Predictions of a model fitted to DFT

* Na₂BaTe₂ (sodium barium telluride) (P-3m1, #164), (0001)-oriented surface: ML-RPBE RPBE-calculated hydrogen adsorption energy ΔE_H* 1.69 eV
* Sn₅O₂ (tin oxide) (C2/c, #15), (100)-oriented surface: ML-r²SCAN energy of adsorption of NH₃ (r²SCAN meta-GGA) -0.56 eV